Values estimated by a neural network for real and hypothetical materials (not calculations).

Sr5Ga6O14 (P21/c), interstitial Ga, in the growth that favours it most
functional: ML-r2SCAN with HSE06 band edges
remark: further charges may be stable
E_form (EF at midgap): 1.01 eV

cubic Bi2O3 (I-43d), O(i), at the allowed chemical potentials that minimize its formation energy
functional: ML-r2SCAN with HSE06 band edges
remark: further charges may be stable
E_form (EF at midgap): 0.86 eV

orthorhombic GeSe2 (Fdd2), Bi(Ge), at the allowed chemical potentials that minimize its formation energy
functional: ML-r2SCAN+rVV10 with HSE06 band edges
remark: further charges may be stable
E_form (EF at midgap): 1.24 eV

triclinic FeSi15H14 (P1), Mn(Fe)
functional: an ML model of the study of a defect (r2SCAN+rVV10, against HSE06's band edges)
remark: further charges may be stable
E_f(defect) at EF = (EV + EC)/2 for the most favorable chemical potentials: -0.09 eV